Approximate values: calculated results with some random noise added.

The electron barrier height shift obtained with approximate r2SCAN (VASP, relaxed) for B for Ge in plane 3 (site 3, with 2 Ge and 2 Si as neighbours) at a contact of amorphous Ti0.50(Si,Ge)0.50 on Si0.5Ge0.5, sample 1 is 0.6 eV.
For the boron impurity in an open-volume site of an amorphous Ti0.50(Si,Ge)0.50 contact film on Si0.5Ge0.5 (site 1, empty coordination shell, sample 15), the electron barrier height shift at the approximate r2SCAN (VASP, relaxed) level of theory is about -0.19 eV.
Here the electron barrier height shift for the indium dopant replacing silicon at site 1 of atomic plane 2 (coordinated by 4 Si) at the interface between silicon and amorphous Ti0.33Si0.67, sample 2 is given by approximate r2SCAN (VASP, relaxed, k points: 4, spin orbit: False) as -0.01 eV.
In approximate r2SCAN (VASP, relaxed, spin orbit: False), the electron barrier height shift associated with the indium dopant replacing silicon at site 3 of atomic plane 3 (coordinated by 4 Si) at the interface between silicon and amorphous Ni0.50Si0.50, sample 4 is about 0.41 eV.
Within the approximate HSE06 with spin–orbit coupling approximation, the electron barrier height shift for Sb for Si in plane 2 (site 4, with 2 Ti and 3 Si as neighbours) at a contact of amorphous Ti0.50Si0.50 on Si, sample 23 takes the value about -0.33 eV.
The electron barrier height shift obtained with approximate r2SCAN (VASP, relaxed) for sample 4 of an amorphous Ti0.33Si0.67 contact to Si with C inserted in a void within the film (site 1, without neighbours) is about -0.1 eV.
For the electron barrier height shift for the arsenic dopant replacing germanium at site 1 of atomic plane 3 (coordinated by 4 Ge) at the interface between germanium and amorphous Ti0.50Ge0.50, sample 2, the approximate r2SCAN (VASP, unrelaxed, k points: 8) value is -0.26 eV.
Using approximate r2SCAN (VASP, relaxed), we find that the electron barrier height shift for the phosphorus dopant replacing silicon at site 1 of atomic plane 3 (coordinated by 4 Si) at the interface between silicon and amorphous Ni0.50Si0.50, sample 3 is -0.8 eV.
Note on substitutional Ga on Si site 1 (2 Ge and 2 Si neighbors) in layer 1 of the a-Ti0.50(Si,Ge)0.50/Si0.5Ge0.5 interface (sample 11): electron barrier height shift with approximate r2SCAN (VASP, relaxed, k points: 6) is about 0.5 eV.
Estimated electron barrier height shift for S substituting for Si in the amorphous Ti0.50(Si,Ge)0.50 contact film on Si0.5Ge0.5 (site 7 with 7 Ti, 2 Ge and 1 Si neighbors, wide sample 3) (approximate r2SCAN (VASP, relaxed)): 0.05 eV.
For the Al impurity with 2 titanium and 6 silicon neighbours in a cavity of the amorphous Ti0.50Si0.50 overlayer contacting the Si substrate (site 1 of wide sample 3), the approximate r2SCAN (VASP, relaxed) electron barrier height shift is about -0.10 eV.
The predicted electron barrier height shift for B for Si in plane 5 (site 1, with 4 Si as neighbours) at a contact of amorphous Ti0.50Si0.50 on Si, sample 26, using approximate HSE06 (VASP, unrelaxed, k points: 2), is about 1.01 eV.
Next is substitutional P on Si site 1 (2 Ge and 2 Si neighbors) in layer 3 of the a-Ti0.50(Si,Ge)0.50/Si0.5Ge0.5 interface (sample 12), where approximate r2SCAN (Ansatz, on VASP's structure) puts the electron barrier height shift at -0.85 eV.
In the case of the P impurity with 3 titanium and 6 silicon neighbours in a cavity of the amorphous Ti0.50Si0.50 overlayer contacting the Si substrate (site 1 of wide sample 1), the electron barrier height shift from approximate r2SCAN (VASP, relaxed) is about 0.12 eV.
With approximate HSE06 with spin–orbit coupling, the electron barrier height shift for substitutional Sb on Si site 1 (3 Ge and 1 Si neighbors) in layer 3 of the a-Ti0.50(Si,Ge)0.50/Si0.5Ge0.5 interface (sample 7) is about -1.08 eV.
